# Output of a DFT surrogate (not calculations)

[ML-r2SCAN] amorphous SiO2/HfO2 with an oxide layer of 50% Eu and 50% Ge (remark: a learned potential made the glass; this method failed a lab check; the HfO2 is largely crystalline): threshold shift = -0.279 V
[ML-r2SCAN] Ca2SeF2 (P-3m1, no. 164): bulk modulus = 69 GPa
[an ML model of a dielectric-dependent hybrid+SOC] interface of β-Lu1.75Bi0.25O3 with β-Ga2O3 grown on β-Al0.75Ga1.25O3(001) (remark: this method failed a lab check): hole barrier from the first layer into the second = 1.27 eV
[ML-r2SCAN+rVV10] La2Se(110) surface (I4/mmm, no. 139): surface energy = 0.91 J/m²
[ML-r2SCAN+U] MgFe2(PO4)2 (C2/c, no. 15) (remark: without LO-TO splitting): highest zone-center phonon = 1138 cm⁻¹
[ML-r2SCAN] TiNiPd6(100) surface (P4/mmm, no. 123): work function = 4.68 eV
[ML-r2SCAN+rVV10 with HSE06 band edges] Ni(001) on a CaTiO3(001) substrate: electron barrier = 0.29 eV
[ML-r2SCAN] TaB2 on top of GaP(110): interface energy = 1.09 J/m²